At the ML-DFT (r2SCAN) level, tetragonal magnesium orthotitanate (space group P4122, No. 91) (remark: without LO-TO splitting) shows a highest Γ-point phonon frequency of 730 cm⁻¹.
According to ML-DFT (r2SCAN), Al2Hf2O7 (space group P21/c) (remark: without LO-TO splitting) has a highest Γ-point phonon frequency of 968 cm⁻¹.
According to ML-DFT (r2SCAN), cubic Pt3Si (space group Fm-3m, No. 225) (remark: without LO-TO splitting) has a highest Γ-point phonon frequency of 303 cm⁻¹.
At the ML-DFT (r2SCAN) level, CaAl9InSb10 (space group Cc) (remark: without LO-TO splitting) shows a highest Γ-point phonon frequency of 335 cm⁻¹.
According to ML-DFT (r2SCAN), monoclinic Ba2GeP2 (space group P21/c, No. 14) (remark: without LO-TO splitting) has a highest Γ-point phonon frequency of 363 cm⁻¹.
At the ML-hybrid DFT (HSE06) level, monoclinic Ag2Hf3O6(O2) (space group C2/m, No. 12) (remark: without LO-TO splitting) shows a highest Γ-point phonon frequency of 706 cm⁻¹.
At the ML-r2SCANh level, orthorhombic Na3NbSe4 (space group Immm, No. 71) (remark: without LO-TO splitting) shows a highest Γ-point phonon frequency of 296 cm⁻¹.
At the ML-DFT (r2SCAN) level, tetragonal ScCdWClO5 (space group P4/nmm, No. 129) (remark: without LO-TO splitting) shows a highest Γ-point phonon frequency of 948 cm⁻¹.
According to ML-PBEsol+U, monoclinic Sr2YMoO6 (space group P21/c, No. 14) (remark: without LO-TO splitting) has a highest Γ-point phonon frequency of 773 cm⁻¹.
According to ML-DFT (r2SCAN), trigonal SrNbAsO6 (space group P3, No. 143) (remark: without LO-TO splitting) has a highest Γ-point phonon frequency of 762 cm⁻¹.
At the ML-DFT (r2SCAN) level, NaSnPSe4 (space group P21/c) (remark: without LO-TO splitting) shows a highest Γ-point phonon frequency of 425 cm⁻¹.
At the ML-DFT (r2SCAN) level, orthorhombic BaMnO2Se (space group Cmcm, No. 63) (remark: without LO-TO splitting) shows a highest Γ-point phonon frequency of 652 cm⁻¹.
According to ML-r2SCAN+U, Ba6OSe3S2 (space group Cmcm) (remark: without LO-TO splitting) has a highest Γ-point phonon frequency of 291 cm⁻¹.
According to ML-DFT (r2SCAN), hexagonal Na2MgIn (space group P63/mmc, No. 194) (remark: without LO-TO splitting) has a highest Γ-point phonon frequency of 236 cm⁻¹.
According to ML-r2SCAN+U, orthorhombic ZnCrRhO4 (space group Imma, No. 74) (remark: without LO-TO splitting) has a highest Γ-point phonon frequency of 656 cm⁻¹.
According to ML-DFT (r2SCAN), RaPaTaO6 (space group Pna21) (remark: without LO-TO splitting) has a highest Γ-point phonon frequency of 846 cm⁻¹.
At the ML-r2SCAN+rVV10 level, monoclinic CrAsSe3S (space group C2/m, No. 12) (remark: without LO-TO splitting) shows a highest Γ-point phonon frequency of 372 cm⁻¹.
According to ML-DFT (r2SCAN), trigonal LaYO2(CN2) (space group P3m1, No. 156) (remark: without LO-TO splitting) has a highest Γ-point phonon frequency of 2153 cm⁻¹.
According to ML-DFT (r2SCAN), cubic W4Ni2N (space group Fd-3m, No. 227) (remark: without LO-TO splitting) has a highest Γ-point phonon frequency of 608 cm⁻¹.
At the ML-DFT (r2SCAN) level, monoclinic ThVO4Br (space group C2/m, No. 12) (remark: without LO-TO splitting) shows a highest Γ-point phonon frequency of 946 cm⁻¹.
At the ML-r2SCAN+rVV10 level, Ag2Ge9Se6S2O3 (space group P-1) (remark: without LO-TO splitting) shows a highest Γ-point phonon frequency of 645 cm⁻¹.
At the ML-r2SCAN+U level, monoclinic La3SmFe4O12 (space group Pm, No. 6) (remark: without LO-TO splitting) shows a highest Γ-point phonon frequency of 663 cm⁻¹.
According to ML-DFT (r2SCAN), trigonal La6AgOsRh3O7 (space group P-31c, No. 163) (remark: without LO-TO splitting) has a highest Γ-point phonon frequency of 510 cm⁻¹.
At the ML-DFT (r2SCAN) level, monoclinic Ho9Te10Se2N5 (space group C2/m, No. 12) (remark: without LO-TO splitting) shows a highest Γ-point phonon frequency of 836 cm⁻¹.
At the ML-DFT (r2SCAN) level, triclinic BaTlZn3FeCu3S8 (space group P1, No. 1) (remark: without LO-TO splitting) shows a highest Γ-point phonon frequency of 352 cm⁻¹.
At the ML-r2SCAN0 level, tetragonal Ba2CuUO6 (space group I4/mmm, No. 139) (remark: without LO-TO splitting) shows a highest Γ-point phonon frequency of 764 cm⁻¹.
According to ML-DFT (r2SCAN), tetragonal Ti3P (space group P4/mmm, No. 123) (remark: without LO-TO splitting) has a highest Γ-point phonon frequency of 389 cm⁻¹.
At the ML-r2SCAN+rVV10 level, Cs3TlCe2Te6 (space group C2/m) (remark: without LO-TO splitting) shows a highest Γ-point phonon frequency of 162 cm⁻¹.
According to ML-DFT (r2SCAN), rhombohedral Zn2AuInO4 (space group R-3m, No. 166) (remark: without LO-TO splitting) has a highest Γ-point phonon frequency of 653 cm⁻¹.
At the ML-DFT (r2SCAN) level, cubic Os2VGe (space group Fm-3m, No. 225) (remark: without LO-TO splitting) shows a highest Γ-point phonon frequency of 242 cm⁻¹.
At the ML-HSEsol level, cubic Li3ScSe4 (space group P-43m, No. 215) (remark: without LO-TO splitting) shows a highest Γ-point phonon frequency of 371 cm⁻¹.
At the ML-DFT (r2SCAN) level, rhombohedral CaMg3(GeO3)4 (space group R-3, No. 148) (remark: without LO-TO splitting) shows a highest Γ-point phonon frequency of 756 cm⁻¹.